Estimated by a model fitted to DFT

Calculations on RbLuS2(0001) (R-3m) with a SrZnF4(112) (I41/a) overlayer with ML-r2SCAN+rVV10 yield a W_sep of 0.37 J m-2. Calculations on the CuPd(110)–rock salt-structured LiF(110) interface with ML-r2SCAN+rVV10 (remark: this method failed a lab check: a work of adhesion's change between two substrates) yield a W_sep of 0.67 J m-2.